Neural-network predictions for materials that may not exist (not first-principles results)

Crystal; Symmetry; Method; Electron effective mass [electron masses]
K2CdHBr5; Cmc21; ML-r2SCAN+rVV10; 0.42